Learned estimates of DFT results for real and hypothetical materials (not first-principles results):

Pt₃In/AlGaN₂(0001) by ML-DFT-r2SCAN -> interface energy 0.97 J/m²
Sr₀.₅Pb₀.₅SnO₃/BaTi₀.₅Ge₀.₅O₃ grown on Ba₀.₅Pb₀.₅TiO₃(001) by an ML model of a dielectric-dependent hybrid with spin–orbit coupling (remark: this method failed a lab check) -> hole barrier from the first layer into the second 0.37 eV
SrAg2GeSe4 [I-4], (101) surface, from the bulk band edges by ML-DFT-HSE06 -> ionization potential 4.55 eV
AgCdH₃ [No. 62] by ML-DFT-r2SCAN -> shear modulus 18.9 GPa